Properties predicted by machine learning for possibly hypothetical materials (not simulated directly):

compound  space group  theory  isochoric specific heat at 298 K [J/(g K)]
fresnoite-type Rb$_{2}$V$_{3}$O$_{8}$  -  ML-r2SCAN+U  0.54
tetragonal As3 Cs1 Zn4  P4/mmm, no. 123  ML-r2SCAN meta-GGA  0.31
Si4Te3Pd9Se4S12  Pnma  ML-r2SCAN+rVV10  0.33
Rb2BaSc4Si4O16  Iba2  ML-r2SCAN meta-GGA  0.56
monoclinic Ba1 Ca5 S6  C2/m, no. 12  ML-r2SCAN meta-GGA  0.53
cubic Ag3 P1  Fm$\bar{3}$m, no. 225  ML-r2SCAN meta-GGA  0.27
trigonal H2 O6 P2 U1  P$\bar{3}$m1, no. 164  ML-r2SCAN meta-GGA  0.41
tetragonal As1 Cs1 Mg1  P4/nmm, no. 129  ML-r2SCAN meta-GGA  0.31